{"compound": "AuInSe₂", "space_group": "Cc", "method": "ML-r²SCAN+rVV10", "11 component of the elastic stiffness tensor in Voigt notation [GPa]": 49}
{"compound": "CaAlSrBi₂", "space_group": "P2₁/m", "method": "ML-r²SCAN+rVV10", "ε_2^inter(0.75 eV)": 6.0}
{"compound": "film of tetragonal Ta₅Ge₃(110) on cubic YSe(100)", "method": "ML-r²SCAN+rVV10", "ΔΦ (Ta₅Ge₃ relative to YSe) [eV]": 1.54}
{"compound": "interface of AlSb with GaSb₀.₈₇₅As₀.₁₂₅, pseudomorphic on InP(001)", "method": "ML-HSE06 + spin-orbit coupling", "estimated band gap E_g of AlSb [eV]": 1.10}
{"compound": "tetragonal BaWO₄(001) on hexagonal CdS(0001)A", "method": "ML-r²SCAN+rVV10 with HSE06 band edges", "CBO (BaWO₄ − CdS) [eV]": 1.87}
{"compound": "titanite-type CaAlSiO₄F", "system": "Ti_Al, under the most favorable growth conditions for the defect", "method": "ML-r²SCAN with HSE06 band edges", "remark": "further charges may be stable", "formation energy at the VBM for charge state +1 [eV]": -2.95}
{"compound": "MoNi2Pd", "space_group": "Pnma", "method": "ML-r2SCAN", "volume-normalised absorption cross-section of a small spherical particle in water over 700–1350 nm [μm²/μm³]": 2.69}
{"compound": "Li₂CoF₅", "space_group": "C2/c", "method": "ML-HSE06", "refractive index anisotropy (Δn)": 0.068}
{"compound": "LaVO₄ (lanthanum vanadate)", "space_group": "I4₁md", "method": "ML-r2SCAN", "ab-plane hole mass [m_0]": 2.88}
{"compound": "Mn₃S₂Cl₂", "space_group": "I2₁3", "method": "ML-r²SCAN+rVV10 and r²SCAN", "integrated intensity of the strongest infrared absorption band [km/mol]": 691}
{"compound": "Re₂O₅(CrO₄)₂", "space_group": "Pba2", "method": "ML-r²SCAN+rVV10", "mass-specific isochoric heat capacity at 298 K [kJ/(kg K)]": 0.435}
{"compound": "Cu(001) coating on C49-structured TiSi₂(111)", "method": "ML-r²SCAN+rVV10", "remark": "this method failed a lab check", "contact angle θ [degrees]": 67}